This document contains no calculations or measurements, only machine-learned estimates of what each named method would give. Some random noise has been added.

ML-predicted HSE06 binding energy (energy released when two neutral defects form a neutral pair) for an empty Ge lattice site next to interstitial Pt in quartz-type GeO2: 8.8 eV.
Entry for the Al(111)/V-ended aluminium diboride-type VB2(0001) interface after the addition of 3/4 ML of F (remark: not checked against measurements): ML-predicted r2SCAN film-substrate work of separation (including relaxation, with the impurity remaining on the surface where it is more stable) = 0.38 J/m2.
System: the Bi_O substitutional defect in the first coordination shell of a single Ca atom replacing Ge in quartz-type GeO2; functional: ML-predicted HSE06; pair binding strength (energy by which the neutral pair lies below its separate neutral constituents): 5.6 eV.
In the case of a vacancy whose nearest neighbours include three Be and one Se in Si (Fd-3m) (remark: all defects neutral), the total vacancy-dopant binding energy from ML-predicted HSE06 is 7.3 eV.
Note on H at a site normally held by N as a nearest neighbour of As on the N sublattice in wurtzite GaN: pair binding energy (energy of the isolated neutral defects minus that of the neutral pair) with ML-predicted HSE06 is about 0.6 eV.
For the pair stabilization energy (energy saved by combining two neutral defects into a neutral complex) of Ag on the Ge sublattice in the first coordination shell of the vanadium-on-Ge substitution in Ge (Fd-3m), ML-predicted HSE06 yields about 0.8 eV.
Question: For TiAl(101) on TaN-ended Ta2N(11-21) (ε-Fe2N structure) with 8.8e14 C atoms per square centimetre between them (remark: not checked against measurements), what is the relaxed adhesion energy (work per area to split the interface, minimized over which surface keeps the impurity) in ML-predicted r2SCAN? Answer: 3.7 J/m2.
